Estimates from a network trained on simulations for real and hypothetical materials (not calculations).

Within an ML model of the study of adsorption in HSE06 (starting from r2SCAN's structures), the (001) surface of SrSi2PdO7 (P1) is found to have an E_ad of F using HSE06 of 0.9 eV.
Within ML-DFT (r2SCAN), At2O5 (P21, no. 4) is found to have an isotope-pure κ_ph at T = 300 K, averaged over directions (BTE, r2SCAN) of 2.0 W/mK.